Surrogate-model predictions

GaN [P63mc], Nb interstitial in charge state +4, wurtzite by ML-predicted HSE06 => migration energy 1.85 eV
3C-SiC [F4̄3m, no. 216], pair made of a vanadium-on-Si substitution and C on the Si site by ML-estimated DFT-HSE06 (remark: shallow levels aren't counted) => acceptor level (−/0) above E_v 2.01 eV
β-Ga2O3, V_O-N_i pair by estimated HSE06 => binding energy (positive if they attract) (Fermi level at mid-gap) 1.78 eV
cubic BN, Be replacing a B atom next to Ca on the B site by estimated HSE06 => binding energy of the pair in charge state +1 1.42 eV
diamond cubic Si, interstitial Cl next to interstitial H by ML-estimated HSE06 => neutral binding energy 2.15 eV
zinc-blende GaAs [F-43m], Se at an As site next to interstitial Ni by surrogate HSE06 => binding energy when E_F lies at mid-gap 0.04 eV
θ-Al2O3, single Sn atom replacing Al and substitutional Ga on the Al site on neighbouring sites by estimated HSE06 => energy lowering upon pairing, Ga_Al(0) + Sn_Al(-1) → Ga_Al–Sn_Al(-1) 0.08 eV
zinc-blende InP, single Cr interstitial adjacent to one Zn atom in place of a host In atom by estimated HSE06 => binding energy (positive if they attract) (Fermi level at the valence band's top) 0.98 eV
cubic Sc2O3, La_Sc-Co_i pair by estimated HSE06 => stabilization energy of the pair in La_Sc(0) + Co_i(+3) → La_Sc–Co_i(+3) 0.19 eV
hexagonal La2O3, nearest-neighbour pair of a single Ge atom replacing La and B substituting for La by ML-estimated HSE06 => fixed-charge binding energy (q = +1) 0.62 eV
argutite (GeO2), Se on O's site next to Zn on Ge's site by ML-predicted HSE06 (remark: shallow levels aren't counted) => +4/+2 thermodynamic level (from VBM) 0.63 eV
YF3 [Pnma], Ca_int with charge +2, orthorhombic by ML-estimated HSE06 => rate-limiting migration barrier 1.55 eV
hafnon, HfSiO4, substitutional iron on the silicon sublattice next to substitutional tin on the hafnium sublattice by ML-HSE06 (remark: shallow levels aren't counted) => transition level below conduction band (+2/+1) 6.76 eV
α-quartz SiO2 [P3221], substitutional Fe on the Si site as a nearest neighbour of the C_O substitutional defect by surrogate HSE06 => stabilization energy of the pair in C_O(0) + Fe_Si(-1) → C_O–Fe_Si(-1) 0.45 eV
molybdenite (MoS2) [P63/mmc], Re on Mo's site next to interstitial Fe by ML-HSE06 (remark: shallow levels aren't counted) => thermodynamic +1/0 level above the valence band 1.33 eV
cubic GaSb, substitutional Ti on the Ga sublattice paired with an extra, interstitial Fe atom by ML-HSE06 => association energy for Ti_Ga(+1) + Fe_i(+1) → Ti_Ga–Fe_i(+2) -0.15 eV